Compound & Symmetry & Theory & Result \\
\hline
B4BrH4I2KO3 & P-1, #2 & ML-r2SCAN+rVV10 & electron effective mass m_n* (density of states) 2.52 mₑ \\
NaRhO2 & R-3m & ML-r2SCAN & electron-polaron binding energy E_b 66 meV \\
CuO12P3Th2 & C2/c, #15 & ML-r2SCAN & E(lowest non-FM order) − E(FM) 0 meV per magnetic atom \\
Br2Cs3F5Hg2 & P-1, #2 & ML-r2SCAN & gap to the next-higher conduction band 1.41 eV \\
Ag2KS4U & P-3m1, #164 & ML-r2SCAN shifted to the HSE06 gap & direct optical absorption onset E_onset at 1 μm⁻¹ 1.89 eV \\
Br4Cl3Cs12H3I2 & P2/m, #10 & ML-r2SCAN+rVV10 shifted to the HSE06 gap & α_dir(589 nm) 0.0 per μm \\
Ag4Cd2Al3 & P63/mmc & ML-r2SCAN & Im ε_inter at ħω = 5 eV 2.57 \\
Cr2La10Si3Te2 & R-3m, #166 & ML-r2SCAN & transverse sound velocity 2.05 km s⁻¹ \\
CaClF2H & P21/m, #11 & ML-r2SCAN & predicted direct gap E_g^dir 6.35 eV \\
As2InLi4O8Sc & Pmna, #53 & ML-r2SCAN & density of states effective mass of holes 4.2 mₑ \\
PtSbZr2 & Amm2, #38 & ML-r2SCAN+rVV10 & width of the energy range where the principal components of Re ε differ in sign 0.000 eV \\
MoN10Y8Zr4 & P422, #89 & ML-r2SCAN & atomisation energy per atom 6.48 eV atom⁻¹ \\